Machine-learning estimates for real and hypothetical materials (not first-principles results)

## GeAsTe glass (atomic ratio Ge:As:Te = 14:14:72)
ML-r²SCAN+D3 results
remark: a learned potential made the glass
formation energy per atom (ΔEf): 0.09 eV atom⁻¹

## SiC2N4(110)/GaSe(0001) (P6_3/mmc) heterointerface
ML-r²SCAN+rVV10 with HSE06 band edges results
valence band offset (film relative to the substrate): -2.19 eV